According to ML-r²SCAN, monoclinic TaYMo2O4 [P2/m] has an inverse volume compressibility of 199 GPa.
At the ML-r²SCAN level, VIr5 [Cmmm] shows an inverse volume compressibility of 329 GPa.
At the ML-r²SCAN level, tetragonal Ni9PdAg2 [P4/mmm] shows an inverse volume compressibility of 179 GPa.
At the ML-r²SCAN level, tetragonal SnInGa2Pt4 [P4/mmm] shows an inverse volume compressibility of 152 GPa.
At the ML-r²SCAN level, hexagonal InRhHo [P63/mmc] shows an inverse volume compressibility of 103 GPa.
At the ML-r²SCAN level, tetragonal Pt18Mo3Sc2Hf [P4/mmm] shows an inverse volume compressibility of 248 GPa.
At the ML-r²SCAN level, Mg3Pt2 [P-3m1] shows an inverse volume compressibility of 97 GPa.
At the ML-r²SCAN level, rhombohedral Bi16NiFe7V42Ti6 [R3m] shows an inverse volume compressibility of 102 GPa.
According to ML-r²SCAN, La3Si2IrAu3 [C2/m] has an inverse volume compressibility of 95 GPa.
At the ML-r²SCAN level, Ta8Ru [I4/mmm] shows an inverse volume compressibility of 216 GPa.
According to ML-r²SCAN, trigonal ZnMgSrF6 [P-31c] has an inverse volume compressibility of 72 GPa.
According to ML-r²SCAN, hexagonal Cu2Ge8As2Rh11 [P63/mmc] has an inverse volume compressibility of 182 GPa.